Estimates from a network trained on simulations (not simulated directly):

With ML-r2SCAN+rVV10, we obtain for Fm-3m Co2MnSi(110) on Fd-3m Si(110) (remark: this method failed a lab check) a separation work of 3.6 J/m^2.

With ML-DFT-r2SCAN, we obtain for Sr11Ir4O24 [I41/a] a predicted band-gap energy of 0.0 eV.

Calculations on ZnNi2Mo2P2O13 [P312] with ML-r2SCAN+U yield a rigidity modulus of 63 GPa.

With ML-DFT-r2SCAN, we obtain for Mg2RuRhAs2 [Ibam] an unscreened plasma frequency of 2.8 eV.

Calculations on amorphous Ta52Al33Sc15 oxynitride with 35% N with ML-DFT-r2SCAN (remark: a learned potential made the glass) yield an energy of formation per atom of -2.3 eV atom⁻¹.

Calculations on MnCoGe2 [Cmcm] with ML-DFT-r2SCAN yield a rigidity modulus of 61 GPa.

Calculations on La4CoSi5O18 [Pm] with ML-DFT-r2SCAN yield a formation energy from the elements of -3.1 eV atom⁻¹.

With ML-r2SCAN+rVV10 with HSE06 band edges, we obtain for R-3c InF3(01-12) on P-3m1 Sm2O2S(0001), fit 3 (remark: 4f levels left out) a valence band step from Sm2O2S to InF3 of -4.2 eV.

With ML-DFT-PBEsol, we obtain for the (100) surface of HfRhAl5 [P4/mmm] a surface energy γ of 1.7 J/m^2.

Calculations on Na2Bi2V2MoO12 [Cc] with ML-DFT-r2SCAN yield a rigidity modulus of 25 GPa.

Calculations on U(PS4)N [P1] with ML-r2SCAN+U and HSE06 yield a total (electronic + ionic) dielectric constant of 10.

With ML-HSE06 with spin–orbit coupling, we obtain for In0.8125Ga0.1875As/Al0.1875Ga0.8125As0.9375Sb0.0625 on In0.25Al0.75Sb(001) (remark: this method failed a lab check) a conduction band step from In0.8125Ga0.1875As to Al0.1875Ga0.8125As0.9375Sb0.0625 of 0.3 eV.

With ML-r2SCAN+rVV10 with HSE06 band edges, we obtain for Tm (0001) deposited on AlSb (111)A, coincidence cell 2 (remark: this method failed a lab check; 4f levels left out) an n-type barrier height of 0.7 eV.

Calculations on ErPd5Sb [P4/mmm] with ML-DFT-r2SCAN yield an incompressibility of 139 GPa.

With ML-r2SCAN+rVV10, we obtain for Co3NiSe8 [C2/m] a formation energy from the elements of -0.3 eV atom⁻¹.

With ML-r2SCAN+rVV10, we obtain for As2S7 [Imm2] a formation energy from the elements of 0.0 eV atom⁻¹.